Values estimated by a neural network for materials that may not exist (not calculations).

formula  space group  case  functional  remark  result
interface between Cu (001) and ZnTiO3 (10−14)  -  -  ML-r²SCAN+rVV10 with HSE06 band edges  -  E_c − E_F at the interface 1.30 eV
O4 Sc2 Zn1  P-3c1  oxygen vacancy diffusion, ion charge: -2, path: the easiest  ML-HSE06 on a learned potential's paths  -  migration energy 0.75 eV
Ta3Al  P63/mmc  Ta migration by the vacancy mechanism, path: the easiest  ML-r²SCAN on a learned potential's paths  -  migration energy 1.21 eV
Rb2CeO3  C2/m  (100) surface, from the bulk band edges  ML-DFT-r2SCAN  -  IP 2.72 eV
Al4 Hf1 O10 Si1  P222_1  substitutional chromium on the aluminum site  ML-r²SCAN with HSE06 band edges  further charges may be stable  E(0/−) - E_VBM 5.52 eV
Cs1 Sc10 Te12  P2/m  -  ML-DFT-r2SCAN  -  estimated bandgap energy 0.00 eV
As1 In2 Se1  P4/mmm  (112)-oriented surface  ML-DFT-r2SCAN  -  surface energy γ 0.38 J/m^2
BaF2  Pnma  K on Ba's site  ML-DFT-HSE06  further charges may be stable  E(0/−) - E_VBM 1.07 eV
Br4 In1 La1  R-3m  -  ML-r²SCAN+rVV10  -  hole eff. mass 1.44 m₀
LaAlO3/PbTiO3 heterojunction, pseudomorphic on CaZrO3(001)  -  -  an ML model of a dielectric-dependent hybrid + spin-orbit coupling  this method failed a lab check  valence-band edge of LaAlO3 above that of PbTiO3 -1.08 eV
K2ThF6  P-62m  -  ML-DFT-r2SCAN  -  electron band mass 6.3 m₀
Li5NbO5  C2/m  (001) surface, from the bulk band edges  ML-DFT-HSE06  -  IP 5.27 eV
Co2Ce4O11  P-1  -  ML-DFT-r2SCAN  -  B_0 174 GPa
F1 Na3 S1  Pm-3m  -  ML-DFT-r2SCAN  -  G-modulus 28.7 GPa
Mn1 Pd2 Se8 V1  P2_1/c  neutral selenium-site vacancy, Se-rich growth conditions  ML-r²SCAN+rVV10  -  defect formation energy 1.18 eV
Pt1 S2  R-3m  substitutional bromine on the sulfur site  ML-DFT-HSE06  further charges may be stable  E(+/0) - E_VBM 1.32 eV
Hg1 Se2 Zn1  Pna2_1  selenium on the zinc site  ML-r²SCAN with HSE06 band edges  further charges may be stable  E(+/0) - E_VBM 0.39 eV
Fe8 O14 Si1  Pmc2_1  -  ML-DFT-r2SCAN  -  G-modulus 46.7 GPa
Eu1 Mo1 N2 O1  P1  -  ML-DFT-r2SCAN  -  estimated bandgap energy 0.00 eV
a-Ga46Sb8Se34Te12  -  -  an ML model of a learned potential  -  mass per unit volume 4.89 g/cm^3
Be1 W3 Zr2  P4_332  (210)-oriented surface  ML-DFT-r2SCAN  -  surface energy γ 2.66 J/m^2
Cu1 F6 Ru1  P-1  -  ML-PBEsol+U  -  ε_s 6.39
amorphous 81.3HfO2–6Ta2O5–8.8ZrO2–3.8La2O3 (mol%)  -  -  ML-DFT-r2SCAN  a learned potential made the glass  static dielectric constant 20.1
Mg1 O3 Ti1  R-3  chlorine in an interstitial position  an ML model of the study of a defect (r²SCAN, against HSE06's band edges)  further charges may be stable  mid-gap defect formation energy in the most favourable chemical-potential limit 6.09 eV
PdCoO2 on c-BN(110)  -  -  ML-r²SCAN with HSE06 band edges  this method failed a lab check  E_c − E_F at the interface 4.43 eV
Ba1 Mn1 O2 Se1  Cmcm  (010)-oriented surface  an ML model of the study of adsorption in HSE06 (starting from r²SCAN+rVV10's structures)  -  energy of adsorption of CO from the Heyd–Scuseria–Ernzerhof (HSE06) functional -0.27 eV
Zn2TiON2  P63mc  -  ML-DFT-HSE06  -  ε_∞ 5.50
Br1 Cs2 F1  P4/nmm  -  ML-r²SCAN+rVV10  -  estimated bandgap energy 5.01 eV
Zr  P63/mmc  dilute Nb solute  ML-DFT-r2SCAN  -  heat of solution with respect to the pure elemental solute 0.69 eV
Li2 Mo1 O4 V1  C2/m  -  ML-r²SCAN+U  -  electron band mass 4.1 m₀
Ca1 Mo1 O6 Sb1  C2/c  -  ML-r²SCAN+U and PBEsol+U  -  ε_s 16.7
Cr1 O6 Pt1 Ta1  P4_2nm  -  ML-r²SCAN+U  -  hole eff. mass 6.8 m₀